Estimates, from a fitted model

# ML-estimated forbidden gap [eV]; ML-estimated Debye temperature Θ_D [K]
InAgMo2S8 1.50 225
Cs2Ce(PO4)2 2.71 279
EuCdMnSe4 1.27 186
BaTlAsSe4 1.68 150
MoAg2O2Cl4 2.64 149
Lu0.59Tb0.41VO4 3.58 408
MgV2Pb3O9 2.86 298
Sm2Ta2O6.3Se0.7Cl2 [C2/m] 2.98 319